Estimates for ideal, clean interfaces

| formula | method | remark | work of separation [J/m²] |
|---|---|---|---|
| Zr<sub>2</sub>Se(100)/Nb(110) interface | estimated r²SCAN+rVV10 | - | 2.9 |
| La(001)/LiF(001) (rock salt structure) | estimated r²SCAN+rVV10 | this method failed a lab check: a work of adhesion's change between two substrates | 0.3 |
| SrO(100)/SrSb<sub>2</sub>O<sub>6</sub>(10-12) interface | estimated r²SCAN+rVV10 | - | 1.1 |
| LiPd(0001)/Nb<sub>3</sub>Sn(111) interface | estimated r²SCAN+rVV10 | - | 3.6 |
| InTe(100)/HfGe<sub>2</sub>(010) interface | estimated r²SCAN+rVV10 | - | 1.1 |
| PtAl(100)/AlF<sub>3</sub>(01-12) interface | estimated r²SCAN+rVV10 | this method failed a lab check: work of separation | 0.9 |
| Mo<sub>5</sub>Si<sub>3</sub>(110)/SnTe(100) interface | estimated r²SCAN+rVV10 | this method failed a lab check: work of separation | 2.2 |
| P-62m TaN(10-10) on Cmcm NaAlF4(010) | estimated r²SCAN+rVV10 | this method failed a lab check: work of separation | 0.9 |
| AuZn(100)/Pd<sub>13</sub>Te<sub>3</sub>(111) interface | estimated r²SCAN+rVV10 | - | 3.5 |
| Ta<sub>2</sub>Ni(211)/β-Co(100) interface | estimated r²SCAN+rVV10 | - | 5.1 |
| cubic GaN(100)/PrOCl(001) interface | estimated r²SCAN+rVV10 | - | 0.9 |
| Ta<sub>2</sub>Se<sub>3</sub>(10-1)/Ag<sub>2</sub>O(100) interface | estimated r²SCAN+rVV10 | this method failed a lab check: work of separation | 1.1 |
| K(100)/Ni<sub>3</sub>C(11-23) interface | estimated r²SCAN+rVV10 | - | 1.5 |
| Pt(110)/GaF<sub>3</sub>(01-12) interface | estimated r²SCAN+rVV10 | this method failed a lab check: work of separation | 0.7 |
| I4/mmm HfH2(101) on I-42m Ag2BaGeS4(100) | estimated r²SCAN+rVV10 | this method failed a lab check: work of separation | 0.9 |
| Sr<sub>3</sub>GeO(100)/cubic CdS(110) interface | estimated r²SCAN+rVV10 | - | 1.6 |